# Machine-learning estimates for possibly hypothetical materials (not simulated directly)

ML-r²SCAN predicts that a single In ↔ Sn site swap in ZnIn2SnAs4 (No. 13) (charge: 0) has a swap energy ΔE_swap for two nearby atoms of -0.04 eV.

ML-HSE06 with spin–orbit coupling predicts that In0.25Ga0.75As0.6875Sb0.3125/In0.4375Al0.5625As0.5625P0.4375 on InP(001) (remark: this method failed a lab check) has a conduction band offset Ec(In0.4375Al0.5625As0.5625P0.4375) − Ec(In0.25Ga0.75As0.6875Sb0.3125) of 0.54 eV.

ML-r2SCAN with HSE06 band edges gives TaB2 on GaN(000-1) (remark: this method failed a lab check) an electron barrier height of 0.92 eV.

ML-r²SCAN gives As in hcp Co at 400 K a ΔG_seg at grain boundaries of -0.53 eV.